Surrogate-model predictions

Q: What does estimated HSE06 give for a nearest-neighbor pair of gallium on the indium site and fluorine on the phosphorus site in zinc-blende InP (F-43m)?
A: The binding energy with pair and constituents neutral is 0.44 eV.

Task: estimate the estimated HSE06 result for Si at a site normally held by Hf directly beside the P_Zr substitutional defect in Hf0.5Zr0.5O2 in hafnia's polar orthorhombic form, with Hf and Zr in alternate (001) planes.
Answer: complex binding energy, P_Zr(-1) + Si_Hf(0) → P_Zr–Si_Hf(-1) 0.81 eV

Q: What does ML-predicted HSE06 give for K on the Hf sublattice and C substituting for O side by side in monoclinic HfO2 (P21/c) (remark: shallow levels aren't counted)?
A: The location of ε(-3/-5) above the valence band edge is 4.54 eV.

Q: What does estimated HSE06 give for arsenic substituting for nitrogen paired with a lanthanum atom occupying an aluminum site in wurtzite AlN (remark: shallow levels aren't counted)?
A: The transition level above valence band (+3/+2) is 0.69 eV.

Task: estimate the ML-HSE06 result for a single W atom replacing La next to Na occupying one La site in hexagonal La2O3 (remark: shallow levels aren't counted).
Answer: -3/-4 level relative to the VBM 4.98 eV

Q: What does estimated HSE06 give for Si at a site normally held by Ga directly beside the Fe_Ga substitutional defect in beta-Ga2O3 (C2/m)?
A: The binding energy (positive if they attract) (Fe_Ga(-1) + Si_Ga(+1) → Fe_Ga–Si_Ga(0)) is 0.47 eV.

Task: estimate the surrogate HSE06 result for Cr in interstitial configuration, q = +3 in WS2 (P63/mmc) (bulk 2H).
Answer: migration enthalpy 1.23 eV

Task: estimate the ML-predicted DFT-HSE06 result for a complex of a vanadium interstitial and N-site Cl in GaN.
Answer: binding energy (positive if they attract) (Cl_N(+2) + vanadium_i(+1) → Cl_N–vanadium_i(+3)) -0.93 eV

Task: estimate the estimated HSE06 result for the C_O-F_i pair in anatase TiO2 (I41/amd) (remark: shallow levels aren't counted).
Answer: energy of the 0/-1 transition above the valence band top 3.38 eV

Q: What does ML-estimated HSE06 give for a nearest-neighbor pair of fluorine at a carbon site and gold at a silicon site in 4H-SiC (P63mc)?
A: The reaction energy gain for Au_Si(-1) + F_C(+1) → Au_Si–F_C(0) is 3.47 eV.

Q: What does ML-estimated HSE06 give for P on Zn's site next to interstitial F in InGaZnO4 (P2/m) (an ordered alloy) (remark: shallow levels aren't counted)?
A: The ε(+2/0) − E_V is 2.57 eV.

Q: What does surrogate HSE06 give for a nearest-neighbor pair of an extra, interstitial F atom and Sr replacing a Ga atom in ZB GaAs (remark: shallow levels aren't counted)?
A: The 0/-2 charge-state transition energy above the VBM is 0.54 eV.